| formula | symmetry | system | theory | result |
|---|---|---|---|---|
| La2ScAu2 | P4/mbm | - | ML-r2SCAN meta-GGA | total solar absorptance of an opaque surface 37.3 % |
| Au₈FeIrPd₄Ta₂ | P1, No. 1 | - | ML-r2SCAN meta-GGA | imaginary part of the interband dielectric function at 5 eV 7.53 |
| SSe₁₀Si₆Tl₃Zn₂ | C2/m, No. 12 | at T = 300 K | ML-r2SCAN meta-GGA | percentage contribution of tunneling to thermal conductivity 33.4 |
| vanadium nickel tin oxide (V₂NiSnO₄) | P2/m, No. 10 | - | ML-r2SCAN+U | B 150 GPa |